Within ML-r2SCAN+rVV10, Sr₂NiAs₂ (C2/m) is found to have an interband ε2 (1 eV) of 9.
Within ML-r2SCAN, CaCuZn2 (R3m) is found to have an interband ε2 (1 eV) of 18.
AuHfMn4 (Pc) was studied in ML-r2SCAN, where its interband ε2 (1 eV) equals 40.
Within ML-r2SCAN, Ir2ZnSn2 (Ibam) is found to have an interband ε2 (1 eV) of 33.
ZrNiTe₃ (C2/m) was studied in ML-r2SCAN+rVV10, where its interband ε2 (1 eV) equals 16.
La₂Au₂In (P4/mbm) was studied in ML-r2SCAN, where its interband ε2 (1 eV) equals 36.
Within ML-r2SCAN, MgPd₅In₂ (Pbam) is found to have an interband ε2 (1 eV) of 56.
Na3CaZn40Ir8 (I-4m2) was studied in ML-r2SCAN, where its interband ε2 (1 eV) equals 46.